According to ML-r²SCAN, TaCu<sub>4</sub>Zn<sub>5</sub> in P4/mmm, #123 has a VLT (10 nm film) of 38.9 %.
At the ML-r²SCAN level, SrOZr6 in Amm2 shows a VLT (10 nm film) of 21.6 %.